Task: estimate the ML-r²SCAN and r²SCAN+rVV10 result for BaAg2SiTeSe3 (P1, No. 1).
Answer: static permittivity 12.8

Q: What does an ML model of a dielectric-dependent hybrid + SOC give for the LaScxIn1−xO3 (x = 0.5)–NaTaO3 heterointerface, pseudomorphic on Sr0.5Pb0.5Ti0.75Ge0.25O3(001) (remark: this method failed a lab check)?
A: The electron barrier from the first layer into the second is -2.54 eV.

Task: estimate the ML-r2SCAN meta-GGA result for Sr5Li2O8 (I4/mmm, No. 139).
Answer: mean electron mass 0.87 electron masses

Task: estimate the ML-r²SCAN+rVV10 result for the (010) facet of ZrFeAl3 (Pnma, No. 62).
Answer: work function 4.10 eV